Estimates for ideal, clean interfaces

Cu2CdSnS4(001) [I-42m]/HfO2(100) [Pca21] interface by ML-r2SCAN+rVV10 -> ideal work of separation 0.5 J/m2
Os(0001) [P63/mmc]/Ar(111) [Fm-3m] interface by ML-r2SCAN+rVV10 (remark: this method failed a lab check: work of separation) -> ideal work of separation 0.2 J/m2